amorphous 70.1HfO₂·18.2Al₂O₃·9.1Sc₂O₃·2.6La₂O₃
functional: ML-r²SCAN+rVV10
remark: a learned potential made the glass
density: 7.21 g/cm³

(Sr,Ti)Ox-inserted amorphous SiO₂/HfO₂ (inserted cations: 50% Sr, 50% Ti)
functional: ML-r2SCAN
remark: a learned potential made the glass; this method failed a lab check; the HfO2 is largely crystalline
threshold shift: -0.628 V

Zn impurity in Al at T = 400 K
functional: ML-r2SCAN
free energy of segregation to grain boundaries: -0.16 eV

IrGe₄ (0001) (P3₁21)/aluminum arsenide (110) (F4̄3m)
functional: ML-r²SCAN+rVV10
remark: this method failed a lab check
work of separation: 1.34 J/m²

amorphous In43Sn42La15 oxide
functional: ML-r²SCAN with HSE06's shift
remark: a learned potential made the glass; this method failed a lab check
estimated Tauc gap: 2.58 eV

Sr₁₄LiMo₈O₃₇ (No. 119)
functional: ML-r²SCAN+U
hole mass: 10.9 m_e

Cr(110) on BaF2(111) (fluorite structure)
functional: ML-r²SCAN+rVV10 with HSE06 band edges
electron barrier: 2.44 eV

SeTl on amorphous Al2O3
functional: ML-r2SCAN
remark: a learned potential made the glass
unrelaxed work of separation: 0.50 J/m²

osmium dioxide/gallium nitride (101̄0) contact
functional: ML-r²SCAN with HSE06 band edges
remark: this method failed a lab check
electron barrier: 1.31 eV

hafnium nitride (100) contact to 1L molybdenum diselenide
functional: ML-r²SCAN+rVV10 with HSE06 band edges
remark: this method failed a lab check
electron barrier: 0.45 eV

bismuth sulfide (100) (Pnma)/boron arsenide (110) (F4̄3m) interface
functional: ML-r²SCAN+rVV10 with HSE06 band edges
valence offset (film less substrate): -1.44 eV

junction between AlP₀.₃₇₅As₀.₆₂₅ and In₀.₀₆₂₅Al₀.₅₆₂₅Ga₀.₃₇₅As₀.₃₇₅Sb₀.₆₂₅, (001) orientation, at the in-plane lattice constant of InP
functional: ML-HSE06+SOC
remark: this method failed a lab check
hole barrier from the first layer into the second: -0.81 eV